trigonal ZrTe2(0001) on a cubic BaNbO3(111) substrate by ML-r2SCAN+rVV10 → work function of the film minus that of the substrate 1.09 eV
tetragonal Nb3Si2(100) on a tetragonal FePt(100) substrate by ML-r2SCAN+rVV10 → work function of the film minus that of the substrate -1.23 eV
Im-3m Fe(100) on Fm-3m LaS(100) by ML-r2SCAN+rVV10 → work function of the film minus that of the substrate 1.80 eV
TaN(11-20) (P-6m2) on a hexagonal Y5Ge3(0001) substrate by ML-r2SCAN+rVV10 → work function of the film minus that of the substrate 2.02 eV
Pmmn Ag3Sn(100) on I4/m Nb4N5(100) by ML-r2SCAN+rVV10 → work function of the film minus that of the substrate 1.26 eV
tetragonal Zr5Te4(110) on a B2 MoAl(100) substrate by ML-r2SCAN+rVV10 → work function of the film minus that of the substrate -0.45 eV
tetragonal CuMnAs(100) on a tetragonal Pt3Ge(101) substrate by ML-r2SCAN+rVV10 → work function of the film minus that of the substrate -1.21 eV
Fm-3m Al(111) on Fm-3m TiN(100) by ML-r2SCAN+rVV10 → work function of the film minus that of the substrate 1.35 eV